Rough figures, taken from calculations and perturbed at random

{"formula": "polar orthorhombic hafnium oxide", "case": "migration of the Zr interstitial, q = +2, unpaired electrons: 2", "xc": "approximate r²SCAN", "remark": "The search reached its limit of time before it had tried every likely hop, so a lower path is likelier than usual; r2SCAN's barrier changed by +0.51 eV from the smaller supercell to the larger, so it may not be converged in the cell's size; If the spin changes on the way, to 0 unpaired electrons, the barrier in r2SCAN could be as low as 2.00 eV; If the spin changes on the way, to 0 unpaired electrons, the barrier in HSE06 could be as low as 2.05 eV", "migration barrier (within the (0 1 0) plane) [eV]": 2.78}